Output of a DFT surrogate (not simulated directly)

Formula; Symmetry; Case; Functional; Remark; Result
amorphous Al60Fe24Ta16 oxide; -; -; ML-r2SCAN+rVV10; a learned potential made the glass; elastic modulus 131 GPa
stack with a mixed oxide of cesium (50%) and strontium (50%) between amorphous SiO2 and amorphous HfO2; -; -; ML-r²SCAN; "a learned potential made the glass; this method failed a lab check; the HfO2 is largely crystalline"; ΔVT -1.793 V
Zn4ScGaO7; R3m, No. 160; -; ML-r²SCAN; -; me* 0.30 mₑ
CsBi4P7 (001); C2/m, No. 12; -; ML-r²SCAN; -; ionization energy 3.16 eV
a-Si0.7Be0.3O1.7 on top of GaN; -; -; ML-r2SCAN with hybrid band edges; "a learned potential made the glass; this method failed a lab check"; CBM of Si0.7Be0.3O1.7 relative to GaN 4.10 eV
VLuFe4Co6B6 (100); Pm, No. 6; -; ML-r²SCAN; -; specific surface energy 2.81 J/m²
KTl4Cl5; Immm, No. 71; -; ML-r2SCAN+rVV10; -; predicted band gap 3.00 eV
Ti3In gate on a-ZrO2; -; -; ML-r²SCAN; a learned potential made the glass; unrelaxed interfacial separation energy per unit area 3.35 J/m²
β-Al1.25In0.25Ga0.5O3/β-Al0.75Ga1.25O3 on β-Al1.5Ga0.5O3(−201); -; -; an ML model of a dielectric-dependent hybrid + spin-orbit coupling; this method failed a lab check; VBM of β-Al1.25In0.25Ga0.5O3 relative to β-Al0.75Ga1.25O3 0.09 eV
TlAlTe2ICl; P3m1, No. 156; -; ML-r2SCAN+rVV10; -; predicted band gap 1.16 eV
KLi4NbO5; P-1, No. 2; Dy at the Li position; ML-r2SCAN with HSE06 band edges; "further charges may be stable; 4f levels left out"; (+1/0) thermodynamic transition level above the valence band edge 4.69 eV
Ba3CdAg8Ge4S16; F222, No. 22; -; ML-DD-RSH-CAM with spin-orbit coupling; -; predicted band gap 2.17 eV